Rough figures, taken from calculations and perturbed at random

Calculations on Bᵢ migration in zincblende gallium phosphide (#216) (q=+1) with approximate hybrid DFT (HSE06) yield a 3D migration barrier of 0.69 eV.

Calculations on Ptᵢ migration in rutile titanium dioxide (#136) (q=+2) with approximate DFT (r2SCAN) yield a ΔEm ([0 0 1] direction) of 0.76 eV.

Calculations on V_Al-mediated Y_Al diffusion in wurtzite aluminum nitride (#186) (q=-3) with approximate hybrid DFT (HSE06) yield a migration barrier in the (0 0 1) plane of 2.67 eV.

Calculations on Pt migration by the interstitial mechanism in InGaZnO4 (P2/m) (ordered crystalline, charge +2) with approximate hybrid DFT (HSE06) yield a ΔEm ([0 1 0] direction) of 2.5 eV.

With approximate DFT (r2SCAN), we obtain for Oᵢ migration in orthorhombic yttrium fluoride (#62) (q=-2) a migration barrier in the (1 0 0) plane of 1.06 eV.

Calculations on N migration by the vacancy mechanism in SiC (F-43m) (3C, on C's site, paired with a vacancy of C, charge +2, unpaired electrons: 1) with approximate DFT (r2SCAN) yield a 3D migration barrier of 4.47 eV.

Calculations on O migration by the interstitial mechanism in Si3N4 (P63/m) (β-phase, charge -2) with approximate DFT (r2SCAN) yield a ΔEm ([0 0 1] direction) of 0.23 eV.

With approximate DFT (r2SCAN), we obtain for Kᵢ migration in orthorhombic disilicon dinitride oxide (#36) (q=+1) a ΔEm ([0 0 1] direction) of 0.81 eV.

Calculations on Agᵢ migration in zincblende boron arsenide (#216) (q=+1) with approximate hybrid DFT (HSE06) yield a 3D migration barrier of 1.3 eV.

With approximate DFT (r2SCAN), we obtain for V_Ni-mediated Pd_Ni diffusion in orthorhombic nickel monosilicide (#62) a 3D migration barrier of 2.65 eV.

Calculations on V_Ta-mediated Au_Ta diffusion in rocksalt tantalum carbide (#225) with approximate DFT (r2SCAN) yield a 3D migration barrier of 3.99 eV.

With approximate DFT (r2SCAN), we obtain for Agᵢ migration in wurtzite gallium nitride (#186) (q=+1) a migration barrier in the (0 0 1) plane of 0.14 eV.

Calculations on Hᵢ migration in diamond-cubic silicon (#227) (q=-1) with approximate hybrid DFT (HSE06) yield a 3D migration barrier of 0.79 eV.

With approximate DFT (r2SCAN), we obtain for interstitial vanadium diffusion in hexagonal lanthana (#164) (q=+2, unpaired electrons: 3) (remark: The lowest form's or the saddle's largest moves, in the smaller cell and then in HSE06, add up to over 0.8 Å, so HSE06's value is less sure) a migration barrier in the (0 0 1) plane of 1.82 eV.

With approximate DFT (r2SCAN), we obtain for Wᵢ migration in fluorite-type calcium fluoride (#225) (q=+2) (remark: 4 of the search's elastic bands or relaxations gave no result, which could hide a lower path; r2SCAN's barrier changed by -0.58 eV from the smaller supercell to the larger, so it may not be converged in the cell's size; The program warned of excitonic_instability at the lowest form or on the highest hop, so an electronic state may not be the lowest; At the highest saddle the closed shell isn't the lowest electronic state) a 3D migration barrier of 3.77 eV.

Calculations on V_Be-mediated Na_Be diffusion in wurtzite beryllium oxide (#186) (q=-3) with approximate hybrid DFT (HSE06) (remark: The guest and the vacancy have formal charges of one sign, so they may repel, and be kept together only by the definition) yield a migration barrier in the (0 0 1) plane of 2.14 eV.

With approximate DFT (r2SCAN), we obtain for V_As-mediated N_As diffusion in zincblende aluminum arsenide (#216) (q=+1) a 3D migration barrier of 3.3 eV.

Calculations on Pdᵢ migration in θ-aluminum oxide (#12) (q=+2) with approximate DFT (r2SCAN) yield a ΔEm ([0 1 0] direction) of 0.54 eV.

With approximate DFT (r2SCAN), we obtain for V_Zn-mediated Sn_Zn diffusion in zincblende zinc selenide (#216) (q=0) a 3D migration barrier of 1.33 eV.

With approximate DFT (r2SCAN), we obtain for W migration by the vacancy mechanism in TiC (Fm-3m) (rock-salt, on Ti's site, paired with a vacancy of Ti) (remark: The C atoms round a vacancy of Ti can bond to each other in many ways, of which a search meets only some) a 3D migration barrier of 6.93 eV.

Calculations on Heᵢ migration in ordered zincblende SiGe (#216) (q=0) with approximate DFT (r2SCAN) yield a 3D migration barrier of 0.7 eV.